A fitted model's guesses for materials that may not exist

La<sub>3</sub>NiCu<sub>8</sub> (space group R-3m) by ML-r2SCAN -> stiffness coefficient c<sub>44</sub> 22.0 GPa
LaYGaV (space group Amm2) by ML-r2SCAN -> stiffness coefficient c<sub>44</sub> 31.0 GPa
C<sub>18</sub>H<sub>18</sub>Br<sub>2</sub>Bi<sub>2</sub>O<sub>2</sub> (space group P-1) by ML-r2SCAN+rVV10 -> stiffness coefficient c<sub>44</sub> 6.7 GPa
SrB<sub>5</sub>O<sub>7</sub>F<sub>3</sub> (space group Cmc2<sub>1</sub>) by ML-r2SCAN -> stiffness coefficient c<sub>44</sub> 21.3 GPa
Sr2BiGaRu6 (space group P21) by ML-r2SCAN -> stiffness coefficient c<sub>44</sub> 31.3 GPa
YIn<sub>3</sub> (space group Pm-3m) by ML-r2SCAN -> stiffness coefficient c<sub>44</sub> 29.1 GPa
Cu<sub>2</sub>BeSnTe<sub>4</sub> (space group Pmn2<sub>1</sub>) by ML-r2SCAN -> stiffness coefficient c<sub>44</sub> 25.4 GPa
Zr<sub>2</sub>OMn<sub>3</sub>Si<sub>4</sub> (space group P-4m2) by ML-r2SCAN -> stiffness coefficient c<sub>44</sub> 98.7 GPa
LiAcMo<sub>2</sub>O<sub>8</sub> (space group P-1) by ML-r2SCAN -> stiffness coefficient c<sub>44</sub> 27.7 GPa
PrNiPdSi (space group Cmcm) by ML-r2SCAN -> stiffness coefficient c<sub>44</sub> 42.7 GPa
LuZn3 (space group Pm-3m) by ML-r2SCAN -> stiffness coefficient c<sub>44</sub> 52.3 GPa
ScSn3 (space group Immm) by ML-r2SCAN -> stiffness coefficient c<sub>44</sub> 29.9 GPa
HfCu4Ti (space group F-43m) by ML-r2SCAN -> stiffness coefficient c<sub>44</sub> 77.4 GPa
Pd<sub>8</sub>Al<sub>2</sub>Te (space group C2/m) by ML-r2SCAN -> stiffness coefficient c<sub>44</sub> 50.5 GPa
In<sub>5</sub>Co<sub>2</sub>CuSn (space group P2) by ML-r2SCAN -> stiffness coefficient c<sub>44</sub> 35.5 GPa
Ti6PON (space group P42nm) by ML-r2SCAN -> stiffness coefficient c<sub>44</sub> 105.1 GPa